Crystal & Symmetry & System & Method & Remark & Result \\
\hline
NbS3 (niobium trisulphide) & P21/c, monoclinic & Cl_S & ML-HSE06 & further charges may be stable & (+1/0) donor level below the conduction band 0.75 eV \\
C6H4BrPtAsO2 & C2/c, monoclinic & - & ML-r²SCAN+rVV10 shifted to the HSE06 gap & - & coefficient of direct absorption for 589 nm light 0.0 per μm \\
Y3AuAl3Sn2 & P-62m, hexagonal & - & ML-r2SCAN & - & minimum unscreened plasma energy over polarizations 3.09 eV \\
V4Ru5Sb5 & I-4 & - & ML-r²SCAN shifted to the HSE06 gap & - & refractive index in the long-wavelength limit 4.80 \\
CoNiTe2W2O10 & Pbcn, orthorhombic & - & ML-r²SCAN+U & - & estimated min. direct gap 2.38 eV \\
Ba3Mg10In2Co4Pt3 & Pm, monoclinic & - & ML-r2SCAN & - & elastic constant C66 26.7 GPa \\
Ru(0001) in contact with ZrO2-terminated BaZrO3(001) & - & - & ML-r²SCAN+rVV10 & this method failed a lab check & equilibrium contact angle 124 ° \\
film of ThN(111) on YOF(0001) & - & - & ML-r²SCAN+rVV10 with HSE06 band edges & this method failed a lab check & p-type Schottky barrier 5.04 eV \\
MnNiSiN & P4/nmm & - & ML-r2SCAN & - & absorptance averaged over the solar spectrum in the opaque limit 53.0 % \\
Cd3H2K2O5 & P21/c & - & ML-r²SCAN+rVV10 & - & estimated V(∂E_g^dir/∂V) -1.43 eV \\
Y2Ag2Sn3 & Cmcm, orthorhombic & - & ML-r2SCAN & - & minimum unscreened plasma energy over polarizations 1.92 eV \\
CaIn6Si2 & P-3m1, trigonal & - & ML-r2SCAN & - & elastic constant C11 67 GPa \\